ML-HSEsol predicts that Rb6Zn4Hg4Te5S6 [I-4m2, No. 119] has an electronic contribution to the dielectric constant of 5.8.
ML-r2SCAN predicts that KClO4 [Pnma] has an electronic contribution to the dielectric constant of 2.2.
ML-HSE06 predicts that BaCaTe2 [P21/c] has an electronic contribution to the dielectric constant of 5.5.
ML-HSE06 predicts that TeO3 [P2_1/c, No. 14] has an electronic contribution to the dielectric constant of 3.9.
ML-HSE06 predicts that Ca3YRhO6 [R-3c, No. 167] has an electronic contribution to the dielectric constant of 4.1.
ML-HSE06 predicts that AgSbMo2H14C17O9 [P2_1, No. 4] has an electronic contribution to the dielectric constant of 3.2.
ML-r2SCAN gives SrMgO2 [Pna2_1, No. 33] an electronic contribution to the dielectric constant of 3.0.
ML-HSE06, on the structure from r2SCAN+U predicts that TiPaO4 [Pc, No. 7] has an electronic contribution to the relative permittivity at the HSE06 level of 5.6.
ML-HSE06 predicts that ErCrO4 [I4122] has an electronic contribution to the dielectric constant of 4.1.
ML-HSE06 predicts that TlClO4 [I4_1/a, No. 88] has an electronic contribution to the dielectric constant of 2.9.
ML-r2SCAN gives RbHg2I5 [P2_1/m, No. 11] an optical dielectric constant calculated with r2SCAN of 4.7.
ML-HSE06 predicts that LaNb3O9 [P2_1/m, No. 11] has an electronic contribution to the dielectric constant of 4.9.
ML-HSE06 predicts that Ca7Cu8NiO16 [Amm2, No. 38] has an electronic contribution to the dielectric constant of 4.7.
ML-HSE06 gives C6H8O4 [P-1] an electronic contribution to the dielectric constant of 2.5.
ML-r2SCAN predicts that K2Mo2S7 [P-1, No. 2] has an electronic contribution to the dielectric constant of 6.0.
ML-HSE06 predicts that CdZnSe2 [Pna2_1, No. 33] has an electronic contribution to the dielectric constant of 6.0.